Neural-network predictions for materials that may not exist.

Crystal  Symmetry  Functional  Electronic dielectric constant
Ca13Th2SeO20  Fm-3m  ML-r²SCAN  3.4